Properties predicted by machine learning.

ML-r²SCAN+rVV10 with HSE06 band edges run on AlSb [No. 186], C atom occupying a Sb lattice site (C(Sb)) (remark: further charges may be stable) finished: transition level above valence band (0/-1) = 0.05 eV
ML-hybrid DFT (HSE06) run on BaGe2N2 [No. 105], N vacancy (V(N)) (remark: further charges may be stable) finished: transition level above valence band (0/-1) = 1.41 eV
ML-hybrid DFT (HSE06) run on ZnLa2SiO6 [No. 14], O vacancy (V(O)) (remark: further charges may be stable) finished: transition level above valence band (0/-1) = 4.97 eV
ML-hybrid DFT (HSE06) run on Mg2Si2SbP3 [C2], Si vacancy (remark: further charges may be stable) finished: transition level above valence band (0/-1) = 1.56 eV
ML-DD-RSH-CAM run on KScSeS [R3m], Sc vacancy (remark: further charges may be stable) finished: transition level above valence band (0/-1) = 0.84 eV
ML-r²SCAN with HSE06 band edges run on Ca2BiO6As [No. 36], C atom occupying an As lattice site (C(As)) (remark: further charges may be stable) finished: transition level above valence band (0/-1) = 1.22 eV
ML-r²SCAN with HSE06 band edges run on Th2CN4 [No. 164], Th self-interstitial (Th(i)) (remark: further charges may be stable) finished: transition level above valence band (0/-1) = 2.70 eV
ML-r²SCAN with HSE06 band edges run on Bi2YO4Cl [No. 123], S atom occupying a Cl lattice site (S(Cl)) (remark: further charges may be stable) finished: transition level above valence band (0/-1) = 1.06 eV
ML-r²SCAN with HSE06 band edges run on KH4F5 [No. 88], K vacancy (V(K)) (remark: further charges may be stable) finished: transition level above valence band (0/-1) = 3.46 eV
ML-r²SCAN with HSE06 band edges run on NaAcC2N4 [No. 15], N on the C site (N(C)) (remark: further charges may be stable) finished: transition level above valence band (0/-1) = 2.63 eV
ML-hybrid DFT (HSE06) run on Li2In3Si2As [Imm2], As on Si's site (remark: further charges may be stable) finished: transition level above valence band (0/-1) = 0.94 eV
ML-hybrid DFT (HSE06) run on AlGeO3 [No. 162], Cl atom occupying an O lattice site (Cl(O)) (remark: further charges may be stable) finished: transition level above valence band (0/-1) = 3.93 eV
ML-DD-RSH-CAM run on C5H4O3N2S2 [P-1], Zr on S's site (remark: further charges may be stable) finished: transition level above valence band (0/-1) = 3.29 eV
ML-r²SCAN with HSE06 band edges run on ZnSnAs2 [I-42d], interstitial As (remark: further charges may be stable) finished: transition level above valence band (0/-1) = 0.75 eV
ML-r²SCAN with HSE06 band edges run on Zn3As2O8 [No. 14], Fe atom occupying a Zn lattice site (Fe(Zn)) (remark: further charges may be stable) finished: transition level above valence band (0/-1) = 4.64 eV
ML-hybrid DFT (HSE06) run on Al3CuP2Se2 [No. 115], Cd atom occupying an Al lattice site (Cd(Al)) (remark: further charges may be stable) finished: transition level above valence band (0/-1) = 0.17 eV
ML-hybrid DFT (HSE06) run on CdLa3LiO6 [No. 167], O self-interstitial (O(i)) (remark: further charges may be stable) finished: transition level above valence band (0/-1) = 2.01 eV
ML-hybrid DFT (HSE06) run on Ag2SO3 [P21/c], C on O's site (remark: further charges may be stable) finished: transition level above valence band (0/-1) = 1.71 eV
ML-r²SCAN with HSE06 band edges run on C10H12F6O6 [No. 14], F self-interstitial (F(i)) (remark: further charges may be stable) finished: transition level above valence band (0/-1) = 2.82 eV
ML-hybrid DFT (HSE06) run on Y4Si2O7S3 [No. 141], As atom occupying a S lattice site (As(S)) (remark: further charges may be stable) finished: transition level above valence band (0/-1) = 1.41 eV
ML-hybrid DFT (HSE06) run on Ti3Y2SrO10 [No. 2], Mg atom occupying an Y lattice site (Mg(Y)) (remark: further charges may be stable) finished: transition level above valence band (0/-1) = 0.80 eV
ML-hybrid DFT (HSE06) run on Al3Ga11Se12S2 [P3m1], Ga on Se's site (remark: further charges may be stable) finished: transition level above valence band (0/-1) = 0.83 eV
ML-r²SCAN with HSE06 band edges run on MgSrSbF [No. 129], C atom occupying a Sb lattice site (C(Sb)) (remark: further charges may be stable) finished: transition level above valence band (0/-1) = 0.80 eV
ML-r²SCAN+rVV10 with HSE06 band edges run on AuRbSe [No. 63], N atom occupying a Se lattice site (N(Se)) (remark: further charges may be stable) finished: transition level above valence band (0/-1) = 1.80 eV